Learned estimates of DFT results for possibly hypothetical materials (not first-principles results).

ML-r²SCAN run on Ga2Ca3O6 (space group I4/mmm), evaluated at temperature T = 300 K finished: lattice thermal conductivity of a polycrystal with 100 nm grains = 3.32 W/m-K